Surrogate-model predictions

When a Li interstitial next to a Li atom at an interstitial site in ferroelectric orthorhombic HfO2 is calculated with ML-HSE06 (remark: shallow levels aren't counted), the transition level for 0/-2 relative to the VBM is 5.65 eV.